# Output of a DFT surrogate for possibly hypothetical materials

| compound | method | remark | electron barrier from La0.5Y0.5ScO3 into K0.5Ag0.5Ta0.75Nb0.25O3 [eV] |
|---|---|---|---|
| junction between La0.5Y0.5ScO3 and K0.5Ag0.5Ta0.75Nb0.25O3, (001) orientation, at the in-plane lattice constant of SrZr0.5Hf0.5O3 | an ML model of a dielectric-dependent hybrid + SOC | this method failed a lab check | -2.6 |